These calculated values have been blurred a little, so none is exact

[approximate DFT-r2SCAN] gallium arsenide [F-43m], Sn hopping between interstitial positions, zinc-blende, doubly positive: migration barrier for 3D percolation = 0.31 eV
[approximate DFT-r2SCAN] hafnium oxide [P21/c], C hopping between interstitial positions, monoclinic, doubly negative: migration energy barrier Em parallel to the (1 0 0) plane = 2.02 eV
[approximate DFT-r2SCAN] silica [P3221], Pd hopping between interstitial positions, α-quartz, singly positive, unpaired electrons: 1: energy barrier for migration along [0 0 1] = 0.12 eV
[approximate DFT-r2SCAN] calcium fluoride [Fm-3m], Cr hopping between interstitial positions, fluorite-type, triply positive, unpaired electrons: 3: migration barrier for 3D percolation = 1.98 eV
[approximate DFT-r2SCAN] tin dioxide [P42/mnm], Cl hopping between interstitial positions, rutile, singly positive: energy barrier for migration along [0 0 1] = 0.6 eV
[approximate DFT-r2SCAN] germanium dioxide [P3121], N–vacancy pair moving on the O sublattice, α-quartz, singly positive (remark: r2SCAN's barrier changed by -0.34 eV from the smaller supercell to the larger, so it may not be converged in the cell's size; In r2SCAN a form with the empty site further from the guest, or the host further rearranged, lies up to 1.4 eV below the lowest compact form; The r2SCAN search in 243 sites also met a path whose top is at only about 2.0 eV): migration barrier for 3D percolation = 3.03 eV
[approximate DFT-r2SCAN] aluminum nitride [P63mc], Mn hopping between interstitial positions, wurtzite, singly positive (remark: The lowest form's or the saddle's largest moves, in the smaller cell and then in HSE06, add up to over 0.8 Å, so HSE06's value is less sure; At the highest saddle the closed shell isn't the lowest electronic state; If the spin changes on the way, to 4 unpaired electrons, the barrier in r2SCAN could be as low as 0.92 eV; If the spin changes on the way, to 4 unpaired electrons, the barrier in HSE06 could be as low as 0.72 eV; If the spin changes on the way, to 2 unpaired electrons, the barrier in r2SCAN in the smaller cell could be as low as 1.69 eV): migration energy barrier Em parallel to the (0 0 1) plane = 3.16 eV
[approximate DFT-r2SCAN] alumina [C2/m], S hopping between interstitial positions, θ-phase, net charge 0: energy barrier for migration along [0 1 0] = 0.03 eV
[approximate DFT-HSE06] La2O3 [P-3m1], N migration by the vacancy mechanism, hexagonal, on O's site, paired with a vacancy of O, charge +1: migration energy barrier Em parallel to the (0 0 1) plane = 0.68 eV
[approximate DFT-r2SCAN] MgO [Fm-3m], Ge migration by the interstitial mechanism, rock-salt, charge 0: migration energy barrier Em parallel to the (1 1 1) plane = 0.41 eV
[approximate DFT-HSE06] gallium nitride [P63mc], Sb hopping between interstitial positions, wurtzite, triply positive (remark: In r2SCAN another form that isn't compact lies up to 0.1 eV below the one that the barrier counts from): migration energy barrier Em parallel to the (0 0 1) plane = 1.19 eV
[approximate DFT-r2SCAN] molybdenum disulfide [P63/mmc], Pt hopping between interstitial positions, bulk 2H, net charge 0 (remark: r2SCAN's barrier changed by -0.10 eV from the smaller supercell to the larger, so it may not be converged in the cell's size): migration energy barrier Em parallel to the (0 0 1) plane = 1.28 eV
[approximate DFT-r2SCAN] ordered Hf0.5Zr0.5O2 [Pc], Ca hopping between interstitial positions, ordered ferroelectric, doubly positive (remark: r2SCAN's barrier changed by +0.34 eV from the smaller supercell to the larger, so it may not be converged in the cell's size): energy barrier for migration along [1 0 0] = 2.06 eV
[approximate DFT-r2SCAN] copper [Fm-3m], Mn–vacancy pair moving on the Cu sublattice, fcc: migration barrier for 3D percolation = 0.86 eV
[approximate DFT-HSE06] indium phosphide [F-43m], Al–vacancy pair moving on the In sublattice, zinc-blende, triply negative: migration barrier for 3D percolation = 2.1 eV
[approximate DFT-HSE06] tungsten diselenide [P63/mmc], Zn hopping between interstitial positions, bulk 2H, doubly positive: migration energy barrier Em parallel to the (0 0 1) plane = 0.74 eV
[approximate DFT-HSE06] cuprous oxide [Pn-3m], Ni hopping between interstitial positions, cuprite, net charge 0 (remark: At the highest saddle the closed shell isn't the lowest electronic state): migration barrier for 3D percolation = 1 eV
[approximate DFT-r2SCAN] lithium tantalate [R3c], C–vacancy pair moving on the O sublattice, rhombohedral, net charge 0 (remark: The lowest form's or the saddle's largest moves, in the smaller cell and then in HSE06, add up to over 0.8 Å, so HSE06's value is less sure): migration energy barrier Em parallel to the (0 0 1) plane = 2.15 eV
[approximate DFT-r2SCAN] ZrSiO4 [I41/amd], Ru migration by the interstitial mechanism, zircon-type, charge +2 (remark: At the highest saddle the closed shell isn't the lowest electronic state; If the spin changes on the way, to 2 unpaired electrons, the barrier in r2SCAN could be as low as 1.82 eV; If the spin changes on the way, to 2 unpaired electrons, the barrier in HSE06 could be as low as 1.93 eV): energy barrier for migration along [0 0 1] = 2.16 eV
[approximate DFT-r2SCAN] ordered In0.5Ga0.5As [P-4m2], C hopping between interstitial positions, ordered zinc-blende, net charge 0, unpaired electrons: 2 (remark: The search reached its limit of time before it had tried every likely hop, so a lower path is likelier than usual; In r2SCAN, with 0 unpaired electrons, a form that isn't compact lies up to 0.2 eV below the one that the barrier counts from; In r2SCAN, at the highest saddle, a mostly filled level lies 0.22 eV above the host's conduction edge, so with that method's gap the defect may not hold this charge there; In HSE06 the form with 0 unpaired electrons is 0.08 eV lower, and its own barrier is 0.68 eV): migration energy barrier Em parallel to the (0 0 1) plane = 1.23 eV
[approximate DFT-r2SCAN] zinc telluride [F-43m], Ni hopping between interstitial positions, zinc-blende, singly positive, unpaired electrons: 1 (remark: By the program's test, r2SCAN's top is a crossing of two electronic states, and not a smooth saddle): migration barrier for 3D percolation = 0.61 eV
[approximate DFT-r2SCAN] AlAs [F-43m], S migration by the vacancy mechanism, zinc-blende, on As's site, paired with a vacancy of As, charge -2: migration barrier for 3D percolation = 2.8 eV
[approximate DFT-r2SCAN] boron arsenide [F-43m], vanadium hopping between interstitial positions, zinc-blende, singly positive, unpaired electrons: 2: migration barrier for 3D percolation = 2.67 eV
[approximate DFT-HSE06] boron nitride [F-43m], Cu hopping between interstitial positions, zinc-blende, singly positive: migration barrier for 3D percolation = 0.53 eV
[approximate DFT-HSE06] hafnium silicate [I41/amd], Ti hopping between interstitial positions, zircon-type, net charge +4 (remark: r2SCAN's barrier changed by +0.55 eV from the smaller supercell to the larger, so it may not be converged in the cell's size): energy barrier for migration along [0 0 1] = 1.17 eV
[approximate DFT-r2SCAN] titanium dioxide [I41/amd], Ar hopping between interstitial positions, anatase, net charge 0: migration barrier for 3D percolation = 0.72 eV
[approximate DFT-r2SCAN] tin monoxide [P4/nmm], Zn hopping between interstitial positions, tetragonal, doubly positive: migration energy barrier Em parallel to the (0 0 1) plane = 1.03 eV
[approximate DFT-r2SCAN] LaAlO3 [R-3c], Cl migration by the vacancy mechanism, rhombohedral, on O's site, paired with a vacancy of O, charge +3 (remark: The guest and the vacancy have formal charges of one sign, so they may repel, and be kept together only by the definition): migration barrier for 3D percolation = 0.94 eV
[approximate DFT-HSE06] Si3N4 [P63/m], Au migration by the interstitial mechanism, β-phase, charge -1: energy barrier for migration along [0 0 1] = 0 eV